Estimated by a model fitted to DFT

Compound & Space group & Case & Theory & Result \\
\hline
zinc-blende GaAs & F-43m & F on As's site next to interstitial Li & estimated HSE06 & binding energy (Fermi energy at mid-gap, energy cost of separating the pair) 0.38 eV \\
hcp Ru & - & vacancy-assisted diffusion of substitutional calcium on ruthenium sites & estimated r2SCAN & migration barrier 2.49 eV \\
rhombohedral TaLiO$_{3}$ & - & In$_{\mathrm{i}}$ diffusion, q=+1 & ML-predicted HSE06 & migration barrier 1.2 eV \\
wurtzite BeO & - & vacancy-assisted diffusion of substitutional yttrium on beryllium sites, q=-1 & ML-r2SCAN & migration barrier 2.48 eV \\